crystal	space group	case	theory	remark	result
Lu3CuO5	Pm, No. 6	-	ML-HSE06	-	predicted band gap 3.57 eV
Ag2BeSiSe4	I-4, No. 82	P-on-Si substitution (P(Si)), in the growth limit that most favours this defect	ML-r2SCAN with HSE06 band edges	further charges may be stable	formation energy with Fermi level in mid gap 1.05 eV
β-Al0.75In0.5Ga0.75O3/β-AlIn0.25Ga0.75O3 on β-In0.25Ga1.75O3(010)	-	-	an ML model of a dielectric-dependent hybrid + spin-orbit coupling	this method failed a lab check	electron barrier from the first layer into the second 0.59 eV
YBe2Al6Zn3Ni3	Pm	-	ML-r²SCAN	-	bulk modulus 117 GPa
Ti7GaCN9	P2_1/c, No. 14	-	ML-r²SCAN	-	energy of formation -1.43 eV per atom
Sr5Cu2N4	P4/ncc, No. 130	-	ML-r²SCAN	-	electronic permittivity by r2SCAN 6.82
Y (0001)/YF3 (111)	-	-	ML-r2SCAN+rVV10	this method failed a lab check	work of separation 1.21 J/m²
Rb3NaTi2O6	C2/c, No. 15	-	ML-r²SCAN	-	electronic permittivity by r2SCAN 3.03
Cr	Im-3m, No. 229	dilute Ti impurity	ML-r²SCAN	-	heat of solution from its element 0.39 eV
CaDyScSe4	Pnma, No. 62	-	ML-r2SCAN, quasi-harmonic to first order	-	mean linear thermal expansion at 300 K by r2SCAN 12.1 10⁻⁶/K
InAs3	R-3m, No. 166	-	ML-r2SCAN+rVV10	-	bulk modulus 48.7 GPa
La6Ni12Ag3Sn2As11	P-3m1	-	ML-r²SCAN	-	bulk modulus 111 GPa
Ba4PtIn (20-1)	P2_1/m, No. 11	-	ML-r²SCAN	-	work function 2.40 eV
film of MgRh on ZnO (0001)	-	-	ML-r²SCAN	-	interface energy 0.00 J/m²
55.1HfO2–20.3Al2O3–13Y2O3–11.6La2O3 glass (mol%)	-	-	ML-r2SCAN with HSE06's shift	a learned potential made the glass; this method failed a lab check	predicted Tauc gap 5.66 eV
HfO2 covered by crystalline HfTaN2, with 2 interfacial O atoms per nm²	-	-	ML-r²SCAN	a learned potential made the glass	unrelaxed work of separation 3.08 J/m²